Predictions of a model fitted to DFT for known or invented materials:

Mg2ZnSi3W3N12 in P-1, (1-10) surface / ML-r²SCAN / surface energy per unit area: 1.5 J m⁻²
gadolinium indate in P-1, triclinic, zinc incorporated on the indium sublattice (Zn_In) / ML-r²SCAN with HSE06 band edges (remark: further charges may be stable) / acceptor ionization energy (0/−): 1.1 eV
Li2ZnFeCu4Bi4 in P31m, trigonal / ML-r²SCAN / Drude plasma frequency: 3.2 eV
R-3m B6O(0001) on F-43m CdS(110) / ML-r²SCAN+rVV10 with HSE06 band edges / Ev(film) - Ev(substrate): 0.1 eV
Ba3(BO3)P in P63/mmc, hexagonal, lanthanum incorporated on the barium sublattice (La_Ba), under the most favorable growth conditions for the defect / ML-r²SCAN with HSE06 band edges (remark: further charges may be stable) / formation energy with the Fermi level at midgap: -0.1 eV
SnNF in Cmc21 / ML-r²SCAN and r²SCAN+rVV10 / low-frequency dielectric constant: 10
a-CaMgO2/AlGaAs2 gate stack / ML-r²SCAN with hybrid band edges (remark: a learned potential made the glass; this method failed a lab check) / conduction band discontinuity (insulator relative to the semiconductor): 0.8 eV
lead(II) titanate in P3, trigonal / ML-r²SCANh / low-frequency dielectric constant: 34
Y6Co2Ag in Immm / ML-r²SCAN / formation enthalpy: -0.1 eV atom⁻¹
amorphous Si0.6Al0.28P0.12Ox / ML-r²SCAN+rVV10 (remark: a learned potential made the glass) / material density: 2.3 g/cc
1L zirconium disulfide on a HfSiS electrode / ML-r²SCAN+rVV10 with HSE06 band edges (remark: this method failed a lab check) / Schottky barrier Φn: 0.3 eV
amorphous Si-Ti-Al-O-N (cation ratio Si:Ti:Al = 81:11:8, N/(N+O) = 0.12) / an ML model of a learned potential / mass density ρm: 2.4 g/cc